Output of a DFT surrogate for materials that may not exist (not calculations).

We ran ML-r2SCAN with hybrid band edges on an a-Sn₀.₇Al₀.₃O₁.₃₅N₀.₃₄/4H-SiC stack (remark: a learned potential made the glass; this method failed a lab check) and found that its conduction band offset (insulator minus the semiconductor) is -1.44 eV.
We ran ML-r2SCAN with hybrid band edges on an a-Ti₂Y₂O₇/1L-WSe₂ stack (remark: a learned potential made the glass; this method failed a lab check) and found that its conduction band offset (insulator minus the semiconductor) is 1.28 eV.
We ran ML-r2SCAN with hybrid band edges on an a-Dy₀.₆Ga₀.₄O₁.₅/Si stack (remark: a learned potential made the glass; this method failed a lab check; 4f levels left out) and found that its conduction band offset (insulator minus the semiconductor) is 1.00 eV.
When an a-LaYO₃/In₂AsP stack is calculated with ML-r2SCAN with hybrid band edges (remark: a learned potential made the glass; this method failed a lab check), the conduction band offset (insulator minus the semiconductor) is 2.84 eV.
When an a-ZrMgO₃/GaN stack is calculated with ML-r2SCAN with hybrid band edges (remark: a learned potential made the glass; this method failed a lab check), the conduction band offset (insulator minus the semiconductor) is 1.53 eV.
We ran ML-r2SCAN with hybrid band edges on an a-Ta₀.₅In₀.₅O₁.₇₁N₀.₁₉/GaN stack (remark: a learned potential made the glass; this method failed a lab check) and found that its conduction band offset (insulator minus the semiconductor) is 0.21 eV.
When an a-Si₀.₇Sn₀.₃O₁.₇/GaN stack is calculated with ML-r2SCAN with hybrid band edges (remark: a learned potential made the glass; this method failed a lab check), the conduction band offset (insulator minus the semiconductor) is 1.32 eV.
We ran ML-r2SCAN with hybrid band edges on an a-Ti₀.₆Sr₀.₄O₁.₆/4H-SiC stack (remark: a learned potential made the glass; this method failed a lab check) and found that its conduction band offset (insulator minus the semiconductor) is -0.09 eV.
When an a-Ga₀.₅Hf₀.₅O₁.₂₇N₀.₃₂/4H-SiC stack is calculated with ML-r2SCAN with hybrid band edges (remark: a learned potential made the glass; this method failed a lab check), the conduction band offset (insulator minus the semiconductor) is 0.02 eV.
When an a-Be₀.₈Ti₀.₂O₁.₀₃N₀.₁₁/4H-SiC stack is calculated with ML-r2SCAN with hybrid band edges (remark: a learned potential made the glass; this method failed a lab check), the conduction band offset (insulator minus the semiconductor) is 0.31 eV.
When an a-Dy₀.₉Ca₀.₁O₂/1L-MoSe₂ stack is calculated with ML-r2SCAN with hybrid band edges (remark: a learned potential made the glass; this method failed a lab check; 4f levels left out), the conduction band offset (insulator minus the semiconductor) is 2.86 eV.
When an a-Y₀.₉Mg₀.₁O₁.₄₅/1L-WS₂ stack is calculated with ML-r2SCAN with hybrid band edges (remark: a learned potential made the glass; this method failed a lab check), the conduction band offset (insulator minus the semiconductor) is 3.11 eV.
When an a-Si₀.₉P₀.₁O₁.₁₉N₀.₅₁/4H-SiC stack is calculated with ML-r2SCAN with hybrid band edges (remark: a learned potential made the glass; this method failed a lab check), the conduction band offset (insulator minus the semiconductor) is 2.75 eV.
When amorphous B0.8Hf0.2O1.6 on GaN is calculated with ML-r2SCAN with hybrid band edges (remark: a learned potential made the glass; this method failed a lab check), the conduction band offset (insulator minus the semiconductor) is 3.85 eV.
We ran ML-r2SCAN with hybrid band edges on an a-BeO/4H-SiC stack (remark: a learned potential made the glass; this method failed a lab check) and found that its conduction band offset (insulator minus the semiconductor) is 2.35 eV.
When an a-Al₂Ba₂O₅/Si stack is calculated with ML-r2SCAN with hybrid band edges (remark: a learned potential made the glass; this method failed a lab check), the conduction band offset (insulator minus the semiconductor) is 1.58 eV.
We ran ML-r2SCAN with hybrid band edges on an a-Ta₀.₉Y₀.₁O₂.₄/Ge stack (remark: a learned potential made the glass; this method failed a lab check) and found that its conduction band offset (insulator minus the semiconductor) is 1.70 eV.
We ran ML-r2SCAN with hybrid band edges on an a-Sm₀.₇Si₀.₃O₀.₃₇N₀.₈₆/GaN stack (remark: a learned potential made the glass; this method failed a lab check; 4f levels left out) and found that its conduction band offset (insulator minus the semiconductor) is 0.81 eV.
We ran ML-r2SCAN with hybrid band edges on an a-Ga₀.₇Sc₀.₃O₁.₅/1L-WS₂ stack (remark: a learned potential made the glass; this method failed a lab check) and found that its conduction band offset (insulator minus the semiconductor) is 0.63 eV.
We ran ML-r2SCAN with hybrid band edges on amorphous Mg0.7Hf0.3O1.3 on InSb (remark: a learned potential made the glass; this method failed a lab check) and found that its conduction band offset (insulator minus the semiconductor) is 3.14 eV.
We ran ML-r2SCAN with hybrid band edges on an a-Ta₀.₇Zr₀.₃O₂.₃₅/InGaAs₂ stack (remark: a learned potential made the glass; this method failed a lab check) and found that its conduction band offset (insulator minus the semiconductor) is 2.14 eV.
We ran ML-r2SCAN with hybrid band edges on an a-Nd₂Se₃/GaN stack (remark: a learned potential made the glass; this method failed a lab check; 4f levels left out) and found that its conduction band offset (insulator minus the semiconductor) is 0.79 eV.
We ran ML-r2SCAN with hybrid band edges on an a-Si₀.₆Zr₀.₄S₁.₇₁N₀.₁₉/4H-SiC stack (remark: a learned potential made the glass; this method failed a lab check) and found that its conduction band offset (insulator minus the semiconductor) is 0.80 eV.
We ran ML-r2SCAN with hybrid band edges on an a-Ca₀.₆Si₀.₄O₁.₄/1L-WS₂ stack (remark: a learned potential made the glass; this method failed a lab check) and found that its conduction band offset (insulator minus the semiconductor) is 3.12 eV.
When amorphous Dy0.9Sr0.1O1.45 on GaN is calculated with ML-r2SCAN with hybrid band edges (remark: a learned potential made the glass; this method failed a lab check; 4f levels left out), the conduction band offset (insulator minus the semiconductor) is 1.33 eV.
We ran ML-r2SCAN with hybrid band edges on amorphous Ti0.9Ta0.1O2.05 on InGaAs2 (remark: a learned potential made the glass; this method failed a lab check) and found that its conduction band offset (insulator minus the semiconductor) is 1.47 eV.
We ran ML-r2SCAN with hybrid band edges on an a-Zr₀.₈Ga₀.₂O₁.₆₃N₀.₁₈/Si stack (remark: a learned potential made the glass; this method failed a lab check) and found that its conduction band offset (insulator minus the semiconductor) is 0.96 eV.
When an a-Sc₀.₇Hf₀.₃O₁.₆₅/Si stack is calculated with ML-r2SCAN with hybrid band edges (remark: a learned potential made the glass; this method failed a lab check), the conduction band offset (insulator minus the semiconductor) is 1.52 eV.
When an a-Pr₀.₇Sm₀.₃O₁.₅/4H-SiC stack is calculated with ML-r2SCAN with hybrid band edges (remark: a learned potential made the glass; this method failed a lab check; 4f levels left out), the conduction band offset (insulator minus the semiconductor) is -0.26 eV.
When amorphous AlYO3 on InGaAs2 is calculated with ML-r2SCAN with hybrid band edges (remark: a learned potential made the glass; this method failed a lab check), the conduction band offset (insulator minus the semiconductor) is 2.91 eV.
We ran ML-r2SCAN with hybrid band edges on an a-Ta₀.₉Si₀.₁O₂.₄₅/InAs stack (remark: a learned potential made the glass; this method failed a lab check) and found that its conduction band offset (insulator minus the semiconductor) is 2.63 eV.
We ran ML-r2SCAN with hybrid band edges on amorphous Tm0.5P0.5O1.22N0.52 on 4H-SiC (remark: a learned potential made the glass; this method failed a lab check; 4f levels left out) and found that its conduction band offset (insulator minus the semiconductor) is 2.07 eV.